Estimates for ideal, clean interfaces

Task: estimate the ML-predicted r²SCAN+rVV10 result for P6/mmm LaZn₅ (0001) covered by Fm3̄m Ag (100).
Answer: W_sep 2.3 J m⁻²

Task: estimate the ML-predicted r²SCAN+rVV10 result for I4/mmm Pt₂Si (112) covered by F4̄3m NiMnSb (111).
Answer: W_sep 3.3 J m⁻²

Task: estimate the ML-predicted r²SCAN+rVV10 result for P63/mmc NiAs(10-11) on F-43m GaAs(100) (remark: this method failed a lab check: work of separation).
Answer: W_sep 1.8 J m⁻²

Task: estimate the ML-predicted r²SCAN+rVV10 result for Fm3̄m SrF₂ (111) covered by C2/c LiTa₃O₈ (110).
Answer: W_sep 0.3 J m⁻²

Q: What does ML-predicted r²SCAN+rVV10 give for R3̄m GeSb₂Te₄ (0001) covered by P6₃/mmc Cr₂AlC (0001) (remark: this method failed a lab check: work of separation)?
A: The W_sep is 2.1 J m⁻².

Task: estimate the ML-predicted r²SCAN+rVV10 result for C2/m Ni3Sn4(100) on Pnma SrZnO2(101) (remark: this method failed a lab check: work of separation).
Answer: W_sep 1.6 J m⁻²

Q: What does ML-predicted r²SCAN+rVV10 give for P4/mmm TiAlN₂ (110) [rock salt (100)] covered by Fm3̄m TaC (100)?
A: The W_sep is 1.3 J m⁻².

Q: What does ML-predicted r²SCAN+rVV10 give for P6/mmm ScB₂ (112̄0) covered by P6₃/mmc C (0001)?
A: The W_sep is 0.7 J m⁻².